* monoclinic Ga2Ca8N (C2/m, #12): ML-r2SCAN meta-GGA formation energy -0.4 eV/atom